compound; symmetry; functional; remark; theoretical minimum κL [W/(m K)]
Ca3MgCo8Si4C4; Pm; ML-r²SCAN; probably metallic, and in good metals electrons carry most of the heat; 1.55
C5H9I2NaO6; P-1; ML-r2SCAN+rVV10; -; 0.663
Na2UO2F4; P21/c; ML-r²SCAN; -; 0.675
SiMoO4; Fm-3m; ML-r2SCAN+U; -; 2.55
Ca8Ga2Si; C2/m; ML-r²SCAN; probably metallic, and in good metals electrons carry most of the heat; 0.576
Co6CaP4; P31m; ML-r²SCAN; probably metallic, and in good metals electrons carry most of the heat; 1.58
La8InGe2; C2/m; ML-r²SCAN; probably metallic, and in good metals electrons carry most of the heat; 0.343
Ti4CAs2N; P-3m1; ML-r²SCAN; probably metallic, and in good metals electrons carry most of the heat; 1.60
B2As4O9; P-1; ML-r²SCAN; -; 0.693
Lu3V9Cu8B6O34; P-4; ML-r²SCAN; -; 1.79
Y4AsS3; Cmmm; ML-r²SCAN; probably metallic, and in good metals electrons carry most of the heat; 0.88
Ti4NiAu; P4/mmm; ML-r²SCAN; probably metallic, and in good metals electrons carry most of the heat; 0.95
LaAgSb2O5; Pc; ML-r2SCAN+rVV10; -; 0.621
Mn2GeSb3O8; Cm; ML-r²SCAN; -; 0.748
AlNiAu; I41/amd; ML-r²SCAN; probably metallic, and in good metals electrons carry most of the heat; 0.811
InSi32Sb8; R-3m; ML-r²SCAN; probably metallic, and in good metals electrons carry most of the heat; 0.702